Machine-learning estimates, not calculations

cubic TiRu(100)/orthorhombic Ir3Si4(100)
functional: ML-estimated r²SCAN+rVV10
work of separation: 5.22 J/m²

Fddd Sc2Se3(001) on Pm-3m LaAlO3(110)
functional: ML-estimated r²SCAN+rVV10
work of separation: 1.4 J/m²

cubic SrHg(110)/orthorhombic PtSi(100)
functional: ML-estimated r²SCAN+rVV10
work of separation: 2.19 J/m²

hexagonal BaAg5(10-10)/orthorhombic PtSi(011)
functional: ML-estimated r²SCAN+rVV10
work of separation: 2.17 J/m²

rhombohedral AgScO2(0001)/t-HfO2(101)
functional: ML-estimated r²SCAN+rVV10
work of separation: 1.02 J/m²

Fm-3m La(111) on Pm-3m ErMg(110)
functional: ML-estimated r²SCAN+rVV10
work of separation: 1.83 J/m²

orthorhombic Ca2Ge(001)/orthorhombic BeSiN2(010)
functional: ML-estimated r²SCAN+rVV10
work of separation: 1.38 J/m²

Sn(100) on top of SrSnO3(001) (orthorhombic perovskite type)
functional: ML-estimated r²SCAN+rVV10
remark: this method failed a lab check: a work of adhesion's change between two substrates
work of separation: 1.17 J/m²